| Compound | Space group | System | Functional | Remark | Result |
|---|---|---|---|---|---|
| Cs12 Hg11 Pb1 Sb12 Se36(11-1) surface | Cm | - | ML-r2SCAN | - | surface energy 0.17 J/m2 |
| Cl1 Li1 O3 S1 | C2/m | - | ML-r2SCANh | without LO-TO splitting | top optical phonon 1307 cm-1 |
| Si0.375Ge0.5Sn0.125/Si0.96875Sn0.03125 on Si0.875Ge0.125(001) | - | - | ML-HSE06 with spin–orbit coupling | this method failed a lab check | electron barrier from the first layer into the second -0.17 eV |
| Ti8Ni10B2Ru5W | P4/mbm | neutral W vacancy, W-rich | ML-r2SCAN | - | defect formation energy 1.26 eV |
| Be(0001)/Pb-terminated PbTiO3(100) interface | - | - | ML-r2SCAN+rVV10 | this method failed a lab check | work of separation 0.64 J/m² |
| Ni7 Pd2 Sc1 | I4/mmm | - | ML-r2SCAN | - | bulk modulus 179 GPa |
| Pt3 Sb1 Si4 Y2 | P-4m2 | - | ML-r2SCAN | - | energy of formation -0.92 eV/atom |
| ML GeSe in contact with VN(100) | - | - | ML-r2SCAN+rVV10 with HSE06 band edges | this method failed a lab check | electron barrier 0.42 eV |
| Al6 Mg2 O11 | Pnnm | - | ML-r2SCAN0 | - | electronic permittivity 2.68 |
| O3 Pd1 Se1 | C2/m | Cl substitutional on O (ClO) | ML-r2SCAN+rVV10 with HSE06 band edges | further charges may be stable | transition level above valence band (0/-1) 1.90 eV |
| trigonal La2O3(0001)/Ca3VN3(100) stack, lattice match 2 | - | - | ML-r2SCAN+rVV10 with HSE06 band edges | - | valence offset (film less substrate) -3.05 eV |
| Ga4 Pt1 Ta7 | P42/mnm | Ga and Ta on each other's sites, charge: 0 | ML-r2SCAN | - | energy to exchange two nearby atoms 1.85 eV |